The following values are all machine-learning estimates of the named functional's results, rather than calculations or measurements. Some random noise has been added.

ML-r2SCAN relaxed work of adhesion for ZrO2(111) (baddeleyite structure) covered first with 0.65 ML of O and then with AgMg(110) (remark: not checked against measurements): 1.5 J/m2.
ML-r2SCAN+rVV10 puts the work of separation (relaxed, with the impurity staying on whichever surface gives the lower energy) for the Mo(110)/N-ended Ta2N(11-21) (ε-Fe2N structure) stack with 9.8e14 atoms/cm² of B between the layers (remark: this method has passed no lab check, and failed one on pairs that react) at about 2.99 J/m².
For reference, the ML-r2SCAN impurity-modified work of separation for Pd(111)/RuO2(100) (rutile structure) with 0.60 ML of B between film and substrate (remark: not checked against measurements) is 2.6 J/m².
Applied to Rh(001) on orthorhombic perovskite-type CaTiO3(100) with B at 0.58 monolayer coverage where the two meet (remark: this method failed a lab check: a work of adhesion's change between two substrates), ML-r2SCAN+rVV10 gives the work of separation after relaxation as about 2.0 J/m2.
Going by ML-r2SCAN, the relaxed separation work for Na(110) deposited over Al at a dose of 1.0e15 cm^-2 on baddeleyite-type ZrO2(111) (remark: not checked against measurements) should be about 0.7 J/m2.
The ML-r2SCAN+rVV10 value of the separation energy per unit area (after relaxation, impurity kept on the side that minimizes the energy) for the Mo(110)-on-PtSi(111) (MnP structure) interface carrying O impurities at 9.0e14 cm⁻² (remark: this method has passed no lab check, and failed one on pairs that react) is 2.1 J/m².
Next is Ir(111) on YTaO4(010) (M′-fergusonite structure) with 5.0 atoms of F per square nanometre trapped beneath the film (remark: this method failed a lab check: a work of adhesion's change between two substrates), where ML-r2SCAN+rVV10 puts the work of separation (relaxed separated slabs minus the joined interface, per unit area, with the impurity on its preferred side) at 1.5 J/m².
Going by ML-r2SCAN+rVV10, the impurity-modified work of separation for Al3Sc(111) deposited over 10.2 atoms of Cl per square nanometre on C40-type TaSi2(0001) (remark: this method has passed no lab check, and failed one on pairs that react) should be 1.2 J/m².
When an interface holding 10.9 atoms of O per square nanometre between Au(111) and Mo-ended MoB2(0001) (rhombohedral MoB2 structure) (remark: not checked against measurements) is treated with ML-r2SCAN, the relaxed work of separation (cost per unit area of detaching the film, with the impurity on the more favourable face) is 0.2 J/m2.
The ML-r2SCAN+rVV10 number for the separation energy per unit area (after relaxation, impurity kept on the side that minimizes the energy) of the Au(001)/CrB-type VB(111) junction incorporating a sheet density of 1.1e15 S atoms per cm² (remark: this method has passed no lab check, and failed one on pairs that react) is 0.79 J/m².
Method: ML-r2SCAN+rVV10; property: interfacial work of separation; structure: Ta-ended TaN(10-12) (tungsten carbide structure) covered first with Al at an areal density of 10.5 nm^-2 and then with W(110) (remark: this method has passed no lab check, and failed one on pairs that react); value: 3.9 J/m².
In the ML-r2SCAN+rVV10 description of Ta-ended TaB2(0001) (aluminium diboride structure) coated with Cu(001), with F at an areal density of 9.1 nm^-2 at the boundary (remark: this method has passed no lab check, and failed one on pairs that react), the work of separation is 1.8 J/m².
System: Ti(0001) on BaO-ended cubic perovskite-type BaZrO3(001) with S at an areal density of 11.4 nm^-2 where the two meet (remark: this method failed a lab check: a work of adhesion's change between two substrates); functional: ML-r2SCAN+rVV10; relaxed work of separation (impurity left on the energetically preferred surface): 1.1 J/m².
Turning to Sn(100) on TaN(10-11) (ε-TaN structure) with 9.0e14 atoms/cm² of Cr between them (remark: not checked against measurements), the ML-r2SCAN relaxed separation work amounts to 2.56 J/m2.
